ML estimates for materials that may not exist.

With ML-DFT (r2SCAN), we obtain for a crystalline NbZrC2 electrode on a-HfSiO4, interfacial oxygen 4.5 nm⁻² (remark: a learned potential made the glass) a unrelaxed work of separation of 1.97 J/m².
With ML-DFT (r2SCAN), we obtain for Sc2Co4GaSi3 (space group P-4m2) a plasma frequency of 3.36 eV.